Approximate values from a learned model for possibly hypothetical materials (not first-principles results):

ML-HSE06 run on Ba2LiMgSb2F14 (P-1) finished: estimated electronic band gap = 3.74 eV
ML-r2SCAN run on Zr4Ta3HfC4N4 (P4mm) finished: heat of formation = -1.33 eV/atom
ML-r2SCAN run on Sr3Zr12Sc10N30 (Cm) finished: bulk modulus B = 166 GPa
ML-r2SCAN run on LaVAg2Ir2Pd8 (P4/nmm) finished: bulk modulus B = 162 GPa